# Approximate values from a learned model for possibly hypothetical materials (not calculations)

Crystal; Symmetry; Functional; Estimated band gap [eV]
Cd(SeH)Br; C2, No. 5; ML-r2SCAN+rVV10; 2.30
Y5ZnGaIrPt2; P63mc; ML-DFT-r2SCAN; 0.00